Estimates for ideal, clean interfaces

Compound & Method & Work of separation W_sep [J m⁻²] \\
\hline
ThNi₂(0001) [P6/mmm]/Nb₂Se₃(101̄) [P2₁/m] & ML-r2SCAN+rVV10 & 1.93 \\